Mn2PdAu [Pm] by ML-r2SCAN -> bulk resistivity at room temperature 15.9 μΩ·cm
Sc5Al15Zn3Co3Ni9 [I4mm] by ML-PBEsol -> bulk resistivity at room temperature 22.8 μΩ·cm
Lu15Ge4 [I-43d] by ML-r2SCAN -> bulk resistivity at room temperature 239 μΩ·cm
Rh3O7 [Im-3m] by ML-PBEsol + SOC -> bulk resistivity at room temperature 67 μΩ·cm
Y4MnGa12 [Im-3m] by ML-r2SCAN -> bulk resistivity at room temperature 30.3 μΩ·cm
Ca2Sc8N9 [R-3m] by ML-r2SCAN -> bulk resistivity at room temperature 29.3 μΩ·cm
MoNi3 [P63/mmc] by ML-r2SCAN -> bulk resistivity at room temperature 30.1 μΩ·cm
CaMgIn [P-62m] by ML-PBEsol -> bulk resistivity at room temperature 29.3 μΩ·cm
BaPtSb2 [Cmcm] by ML-r2SCAN -> bulk resistivity at room temperature 33.5 μΩ·cm
MnSi (manganese silicide) [Cmcm] by ML-PBEsol -> bulk resistivity at room temperature 32.0 μΩ·cm
WNi2 [Pnma] by ML-r2SCAN -> bulk resistivity at room temperature 27.8 μΩ·cm
SrPd4Ir5Al4 [I4/mcm] by ML-r2SCAN -> bulk resistivity at room temperature 43.8 μΩ·cm